Values estimated by a neural network (not calculations).

When the interface of KNb$_{0.5}$Ta$_{0.5}$O$_3$ with Sr$_{0.5}$Ba$_{0.5}$TiO$_3$ grown on SrTiO$_3$(001) is calculated with an ML model of a dielectric-dependent hybrid+SOC (remark: this method failed a lab check), the valence band offset ΔE$_v$ (positive if lower in Ba$_{0.5}$Sr$_{0.5}$TiO$_3$) is -0.43 eV.